Machine-learning estimates, not calculations

Cr5B3(001) on CoGa(110) by surrogate r²SCAN+rVV10 -> W_sep 4.65 J/m^2
MgCN2(01-12) on SnO2(100) by surrogate r²SCAN+rVV10 -> W_sep 0.62 J/m^2
Ti2O(01-11) on Mo2C(010) by surrogate r²SCAN+rVV10 -> W_sep 4.12 J/m^2
Os(10-11) on Tb(10-10) by surrogate r²SCAN+rVV10 -> W_sep 4.46 J/m^2